ML-r2SCAN+rVV10 predicts that Immm LiC(101) on I4/mmm Bi2O2Se(112) (remark: this method failed a lab check) has an interface separation energy of 0.7 J/m^2.
ML-r2SCAN+rVV10 predicts that Ce5Mg2Cd3Br30 (P-1) has a formation energy per atom of -1.6 eV/atom.
ML-r2SCAN+rVV10 gives the ML BiOBr/PdTe2 interface an unrelaxed work of adhesion of 0.2 J/m^2.
ML-r²SCAN predicts that trigonal HfAsBC (P-3m1) has a modulus of rigidity (G) of 66 GPa.
ML-HSE predicts that rhombohedral Ca4Ce2SO7 (R3m) has an estimated electronic band gap of 3.1 eV.
an ML model of a learned potential gives non-crystalline As12Ge21Sb12Te55 a mass density (ρ) of 5.5 g/cm^3.
ML-r2SCAN+rVV10 with HSE06 band edges gives B on C's site in C12H13BrO3 (P21) (in the growth that favours it most) (remark: further charges may be stable) a formation energy ΔEf with the Fermi level at the center of the bandgap of 2.5 eV.
ML-r2SCAN+rVV10 predicts that trigonal Bi4Al2S9 (P-3c1) has a lattice contribution to the thermal conductivity at room temperature (directional average, single isotope per element, r2SCAN + BTE) of 1.3 W m-1 K-1.
an ML model of the study of adsorption in HSE06 (starting from r2SCAN+rVV10's structures) predicts that a (11-20)-oriented hexagonal Mn2Al2Au3 surface (P63/mmc) has an E_ads of H2O (HSE06) of -0.7 eV.
ML-r2SCAN+rVV10 with HSE06 band edges predicts that Pnma PdSi(011) on P4bm Ba2TiSi2O8(110) (remark: this method failed a lab check) has an electron injection barrier of 1.3 eV.
ML-r²SCAN gives a (01-13)-oriented trigonal Ca2Al2Te2S3 surface (P-3m1) a γ_surf of 0.4 J/m^2.
ML-r²SCAN predicts that tetragonal BaIr2As2 (I4/mmm) has a formation energy per atom of -0.8 eV/atom.